Output of a DFT surrogate:

When Ti24N31 (space group Cmmm) is calculated with ML-r²SCAN, the formation enthalpy is -1.69 eV/atom.